Estimated by a model fitted to DFT

Compound & Theory & Remark & W_sep [J/m2] \\
\hline
IrSb3(110)/CaZn2P2(10-11) interface & estimated r²SCAN+rVV10 & - & 1.1 \\
Ir2Si(010)/ThTe(110) interface & estimated r²SCAN+rVV10 & - & 3.19 \\
Fd-3m PrPt2(111) on Pm-3m VIr3(111) & estimated r²SCAN+rVV10 & - & 3.97 \\
Ca(110)/TmNiSb(110) interface & estimated r²SCAN+rVV10 & this method failed a lab check: work of separation & 1.72 \\
Hf2Si(101)/YGe3(010) interface & estimated r²SCAN+rVV10 & - & 3.17 \\
I4/mmm Ba2SnO4(001) on Fm-3m PbSe(100) & estimated r²SCAN+rVV10 & - & 0.89 \\
TaNi3(001)/ZnSiN2(100) interface & estimated r²SCAN+rVV10 & this method failed a lab check: work of separation & 2.81 \\
CuAu(001)/TiTc(110) interface & estimated r²SCAN+rVV10 & - & 3.92 \\